ML estimates for materials that may not exist.

At the ML-DFT (r2SCAN) level, a-Si₂₂.₉P₇.₂K₄.₁O₆₅.₈ (remark: a learned potential made the glass) shows a static dielectric constant of 4.6. At the ML-DFT (r2SCAN) level, amorphous Ti65Zr19Si11Nb5 oxide (remark: a learned potential made the glass) shows a static dielectric constant of 24. According to ML-DFT (r2SCAN), a-Zr₁₉.₆Mg₁₁.₅Al₇.₃O₆₁.₆ (remark: a learned potential made the glass) has a static dielectric constant of 17. At the ML-DFT (r2SCAN) level, amorphous Sr51Si43Sb6 oxide (remark: a learned potential made the glass) shows a static dielectric constant of 10. At the ML-DFT (r2SCAN) level, amorphous Ge26Sb3S71 (remark: a learned potential made the glass) shows a static dielectric constant of 6.2. According to ML-DFT (r2SCAN), a-Mg₁₈.₁Hf₁₃Zr₈.₃O₆₀.₆ (remark: a learned potential made the glass) has a static dielectric constant of 17. According to ML-DFT (r2SCAN), a-Hf₂₃.₈Mg₁₆.₅O₅₀.₇N₈.₉ (remark: a learned potential made the glass) has a static dielectric constant of 17. According to ML-DFT (r2SCAN), amorphous arsenic-selenium-sulfur (30 at.% As, 64 at.% Se and 6 at.% S) (remark: a learned potential made the glass) has a static dielectric constant of 10. According to ML-DFT (r2SCAN), a-La₃₆Ca₉.₆O₃₆.₅N₁₈ (remark: a learned potential made the glass) has a static dielectric constant of 26. According to ML-DFT (r2SCAN), amorphous Hf60Zr40 oxynitride with 24% N (remark: a learned potential made the glass) has a static dielectric constant of 24. According to ML-DFT (r2SCAN), amorphous yttrium-sulfur (23 at.% Y and 77 at.% S) (remark: a learned potential made the glass) has a static dielectric constant of 13. According to ML-DFT (r2SCAN), amorphous tungsten-arsenic-selenium (28 at.% W, 48 at.% As and 24 at.% Se) (remark: a learned potential made the glass) has a static dielectric constant of 16. According to ML-DFT (r2SCAN), a-Sr₂₄.₉B₁₅.₇La₅.₅O₄₈.₆N₅.₄ (remark: a learned potential made the glass) has a static dielectric constant of 13. According to ML-DFT (r2SCAN), amorphous aluminum-carbon-hydrogen (57 at.% Al, 25 at.% C and 18 at.% H, mass density 1.954 g cm⁻³) (remark: a learned potential made the glass) has a static dielectric constant of 12. According to ML-DFT (r2SCAN), amorphous germanium-arsenic-tellurium (36 at.% Ge, 17 at.% As and 47 at.% Te) (remark: a learned potential made the glass) has a static dielectric constant of 24. At the ML-DFT (r2SCAN) level, amorphous Zn62Sn20W18 oxide (remark: a learned potential made the glass) shows a static dielectric constant of 15. According to ML-DFT (r2SCAN), amorphous Ge33As17Te39S11 (remark: a learned potential made the glass) has a static dielectric constant of 20. According to ML-DFT (r2SCAN), amorphous B67Zn18Al15 oxide (remark: a learned potential made the glass) has a static dielectric constant of 5.6. According to ML-DFT (r2SCAN), amorphous gallium-tungsten-germanium-antimony (37 at.% Ga, 17 at.% W, 35 at.% Ge and 11 at.% Sb) (remark: a learned potential made the glass) has a static dielectric constant of 22. According to ML-DFT (r2SCAN), amorphous Ti58Si42 oxide (remark: a learned potential made the glass) has a static dielectric constant of 11. According to ML-DFT (r2SCAN), amorphous zirconium-copper-hydrogen (50 at.% Zr, 31 at.% Cu and 19 at.% H, mass density 2.004 g cm⁻³) (remark: a learned potential made the glass) has a static dielectric constant of 17. At the ML-DFT (r2SCAN) level, amorphous La68Y25Sr7 oxide (remark: a learned potential made the glass) shows a static dielectric constant of 23. According to ML-DFT (r2SCAN), amorphous B57Te36Li7 oxide (remark: a learned potential made the glass) has a static dielectric constant of 10. At the ML-DFT (r2SCAN) level, amorphous germanium-arsenic-tellurium (21 at.% Ge, 23 at.% As and 56 at.% Te) (remark: a learned potential made the glass) shows a static dielectric constant of 23. According to ML-DFT (r2SCAN), a-P₁₆.₈Zn₈.₇B₄.₄Ta₃.₇O₆₆.₄ (remark: a learned potential made the glass) has a static dielectric constant of 6.9. At the ML-DFT (r2SCAN) level, a-(Si₀.₉₄Hf₀.₀₆)O₂ (remark: a learned potential made the glass) shows a static dielectric constant of 4.2. According to ML-DFT (r2SCAN), a-Sn₂₁.₄In₉.₆Al₄.₆O₆₄.₃ (remark: a learned potential made the glass) has a static dielectric constant of 14. At the ML-DFT (r2SCAN) level, a-In₂₁.₇Ga₁₁.₇Zn₄Sn₂.₈O₅₉.₈ (remark: a learned potential made the glass) shows a static dielectric constant of 15. According to ML-DFT (r2SCAN), a-Hf₂₀.₁Te₇.₈Y₄.₁Zr₂O₆₆ (remark: a learned potential made the glass) has a static dielectric constant of 18. At the ML-DFT (r2SCAN) level, amorphous Al51Zn30B19 oxide (remark: a learned potential made the glass) shows a static dielectric constant of 9. At the ML-DFT (r2SCAN) level, a-Hf₁₈.₈Zr₉.₉La₅.₅O₆₅.₈ (remark: a learned potential made the glass) shows a static dielectric constant of 22. At the ML-DFT (r2SCAN) level, amorphous Hf49Al45Sr6 oxide (remark: a learned potential made the glass) shows a static dielectric constant of 14.